Formula; Symmetry; Method; Result
tetragonal Bi1 Ga5 Sn6; #107; ML-DFT-r2SCAN; r2SCAN plasma frequency 7.58 eV
tetragonal La1 Mg2 Y3; #123; ML-DFT-r2SCAN; plasma frequency 2.63 eV
Ge6Mn2Sn7; C2/m; ML-DFT-r2SCAN; plasma frequency 2.96 eV
monoclinic As6 Au2 Pd1 Sm2 U1; #5; ML-DFT-r2SCAN; plasma frequency 2.28 eV
tetragonal Ag1 Ba1 Ga2 Ir1; #123; ML-DFT-r2SCAN; r2SCAN plasma frequency 2.52 eV
tetragonal Hf5 Sn1 Zn2; #140; ML-DFT-r2SCAN; plasma frequency 2.57 eV
orthorhombic Al1 Ga1 U1; #74; ML-DFT-r2SCAN; plasma frequency 2.70 eV
hexagonal Ho5 In3; #193; ML-DFT-r2SCAN; plasma frequency 1.83 eV
rhombohedral Au4 Ge2 Y1 Zn1; #166; ML-DFT-r2SCAN; plasma frequency 5.22 eV
CaCoBH; P4/nmm; ML-r²SCAN, from the Fermi surface; average plasma frequency 3.20 eV
Mg7Zn; Fm-3m; ML-DFT-r2SCAN; plasma frequency 7.63 eV
trigonal Ag6 Ca3 Ti2; #164; ML-DFT-r2SCAN; plasma frequency 2.47 eV
orthorhombic Au4 Cr1 La1 Sc2; #63; ML-DFT-r2SCAN; plasma frequency 2.58 eV
Mn2GaGe; I4mm; ML-DFT-r2SCAN; plasma frequency 3.33 eV
monoclinic Cu1 Rh1 Te4; #14; ML-DFT-r2SCAN; plasma frequency 2.31 eV
rhombohedral Cu1 Ir1 Pd2 Sr4 Ti2; #166; ML-r²SCAN+rVV10; plasma frequency 2.26 eV
triclinic Au3 Ir1 Ti1 Zn3; #2; ML-DFT-r2SCAN; plasma frequency 3.68 eV
tetragonal Mn8 Sc1; #139; ML-DFT-r2SCAN; plasma frequency 2.60 eV
monoclinic C1 Hf7 Nb1 Si1 Ti3; #5; ML-DFT-r2SCAN; plasma frequency 1.85 eV
cubic Lu1 Ni2 Sn1; #225; ML-DFT-r2SCAN; plasma frequency 4.50 eV
TaIrPtW6; I-4; ML-DFT-r2SCAN; plasma frequency 3.68 eV
tetragonal Al2 B6 Ti2 Zr1; #111; ML-DFT-r2SCAN; plasma frequency 3.52 eV
tetragonal Al4 Co3 Cu1; #123; ML-DFT-r2SCAN; plasma frequency 4.25 eV
UNbPd2B2; Pmma; ML-DFT-r2SCAN; plasma frequency 2.48 eV
hexagonal Co6 Ge6 Mn1; #191; ML-DFT-r2SCAN; plasma frequency 3.36 eV
rhombohedral Ag1 Ca1 Fe2 Mg10 Zn4; #166; ML-DFT-r2SCAN; plasma frequency 3.18 eV
tetragonal Ga1 Ni1 Zr6; #123; ML-DFT-r2SCAN; plasma frequency 3.25 eV
YGeRh2; Pnma; ML-DFT-r2SCAN; plasma frequency 2.72 eV
Sr3In2GeAl; Imm2; ML-DFT-r2SCAN; plasma frequency 2.59 eV
tetragonal Au1 La4 Rh2; #122; ML-DFT-r2SCAN; plasma frequency 1.85 eV
CeNi2Ge2; I4/mmm; ML-DFT-r2SCAN; plasma frequency 3.74 eV
rhombohedral B1 Fe1 Zr2; #166; ML-DFT-r2SCAN; plasma frequency 2.81 eV